Properties predicted by machine learning for possibly hypothetical materials (not first-principles results)

When BaSm6Si3Sb2O21 (Pnnm) is calculated with ML-r2SCAN, the static dielectric constant is 14.
We ran ML-r2SCAN on Ag8SeF6 (R-3) and found that its static dielectric constant is 14.
We ran ML-r2SCAN on LiMgAsO4 (P63) and found that its static dielectric constant is 5.6.
We ran ML-r2SCAN on Rb3Cr(BO3)2 (Pnnm) and found that its static dielectric constant is 8.
We ran ML-r2SCAN and r2SCAN+rVV10 on Ca3GeSe4 (Pmm2) and found that its static dielectric constant is 37.
We ran ML-r2SCAN on Ca2HfSnO6 (R3) and found that its static dielectric constant is 16.
When Ba3RaZr4O12 (P42/nmc) is calculated with ML-r2SCAN, the static dielectric constant is 58.
When SmIn2O4Br (P1) is calculated with ML-r2SCAN, the static dielectric constant is 14.